- tetragonal ordered PbHf$_{0.25}$Ti$_{0.75}$O$_3$ (I4mm, No. 107), Pb vacancy migration, ion charge: 2, path: the easiest: ML-r2SCAN on a learned potential's paths migration barrier 2.9 eV
- CaBiUO2 (P63/m), U migration by the vacancy mechanism, path: the easiest: ML-r2SCAN on a learned potential's paths migration barrier 2.2 eV
- trigonal Al$_{16}$BiSbAs$_{14}$ (P321, No. 150), diffusion of interstitial Al, ion charge: 3, path: the easiest: ML-r2SCAN on a learned potential's paths migration barrier 0.8 eV
- tetragonal NaLiTe (P4/nmm, No. 129), Li vacancy migration, ion charge: 1, path: the easiest: ML-HSE06 on a learned potential's paths migration barrier 0.5 eV